{"formula": "La₈PTe₃S₃", "sg": "P6₃mc", "xc": "ML-r²SCAN", "optical dielectric constant (imaginary part, 633 nm)": 3.9}
{"formula": "intermetallic LaIrZn₃", "sg": "Cmcm", "xc": "ML-r²SCAN", "optical dielectric constant (imaginary part, 633 nm)": 17.3}
{"formula": "NbNi4Zn3", "sg": "R-3m", "xc": "ML-r²SCAN", "optical dielectric constant (imaginary part, 633 nm)": 25.8}
{"formula": "intermetallic Ti₄Cr", "sg": "I4/m", "xc": "ML-r²SCAN", "optical dielectric constant (imaginary part, 633 nm)": 20.2}
{"formula": "intermetallic Ca₃Ni₄Ga₂", "sg": "I4/mcm", "xc": "ML-r²SCAN", "optical dielectric constant (imaginary part, 633 nm)": 12.7}
{"formula": "Au2Si3Bi", "sg": "P21/m", "xc": "ML-r²SCAN", "optical dielectric constant (imaginary part, 633 nm)": 22.6}
{"formula": "Y₅ZrTiSi₂Ag₆", "sg": "P6̄m2", "xc": "ML-r²SCAN", "optical dielectric constant (imaginary part, 633 nm)": 16.2}
{"formula": "intermetallic Mn₂RhGa", "sg": "I4/mmm", "xc": "ML-r²SCAN", "optical dielectric constant (imaginary part, 633 nm)": 21.7}
{"formula": "chromium aluminum germanide (Cr₅Al₃Ge₂)", "sg": "Cmcm", "xc": "ML-r²SCAN", "optical dielectric constant (imaginary part, 633 nm)": 20.9}
{"formula": "intermetallic YMg", "sg": "Pmmm", "xc": "ML-r²SCAN", "optical dielectric constant (imaginary part, 633 nm)": 16.8}
{"formula": "potassium iron arsenide (KFe₂As₂)", "sg": "I4/mmm", "xc": "ML-r²SCAN", "optical dielectric constant (imaginary part, 633 nm)": 12.3}
{"formula": "intermetallic Mn₆NiIr", "sg": "P4/mmm", "xc": "ML-r²SCAN", "optical dielectric constant (imaginary part, 633 nm)": 31.4}
{"formula": "Mg3Zr3PtC4N", "sg": "C2/m", "xc": "ML-r²SCAN", "optical dielectric constant (imaginary part, 633 nm)": 10.8}
{"formula": "TiLuPd2Zn2In2", "sg": "P-4m2", "xc": "ML-r²SCAN", "optical dielectric constant (imaginary part, 633 nm)": 17.8}
{"formula": "intermetallic Y₁₂Fe₂In₃", "sg": "I4/mmm", "xc": "ML-r²SCAN", "optical dielectric constant (imaginary part, 633 nm)": 16.9}
{"formula": "VPd3P2", "sg": "Pbcn", "xc": "ML-r²SCAN", "optical dielectric constant (imaginary part, 633 nm)": 20.7}